{"compound": "K0.5Ag0.5TaO3/Na0.5Ag0.5TaO3 on SrTiO3(001)", "method": "an ML model of a dielectric-dependent hybrid + SOC", "remark": "this method failed a lab check", "electron barrier from the first layer into the second [eV]": 0.20}